Estimated by a model fitted to DFT

TiRu(110)/TaIr$_{3}$(100) stack; estimated r2SCAN+rVV10; work of separation 5.44 J/m²
RuAl(110)/NdMg$_{2}$(110) stack; estimated r2SCAN+rVV10; work of separation 3.13 J/m²
TiRu(111)/MgCu$_{2}$(111) stack; estimated r2SCAN+rVV10; work of separation 3.6 J/m²
PtTe$_{2}$(0001)/Ru(0001) stack; estimated r2SCAN+rVV10; work of separation 2.1 J/m²
PtSb(10$\bar{1}$1)/BaS$_{3}$(100) stack; estimated r2SCAN+rVV10 (remark: this method failed a lab check: work of separation); work of separation 0.92 J/m²
ThRh$_{3}$(100)/Cu$_{2}$ZnSiTe$_{4}$(001) stack; estimated r2SCAN+rVV10 (remark: this method failed a lab check: work of separation); work of separation 2.84 J/m²
DyH$_{2}$(111)/YB$_{6}$(111) stack; estimated r2SCAN+rVV10; work of separation 1.7 J/m²
R-3m RbSmO2(0001) on R-3m KLuS2(0001); estimated r2SCAN+rVV10; work of separation 0.7 J/m²
C2/m Al2O3(100) on Pnma SrHfO3(010); estimated r2SCAN+rVV10; work of separation 2.14 J/m²
Im-3m Na(110) on Pnma NdBO3(101); estimated r2SCAN+rVV10 (remark: this method failed a lab check: work of separation); work of separation 0.64 J/m²
Os(0001) on a PdSi(011) (MnP structure) substrate; estimated r2SCAN+rVV10 (remark: this method has passed no lab check, and failed one on pairs that react); work of separation 3.75 J/m²
tetragonal YSi$_{2}$(001)/KF(100) stack; estimated r2SCAN+rVV10 (remark: this method failed a lab check: work of separation); work of separation 0.28 J/m²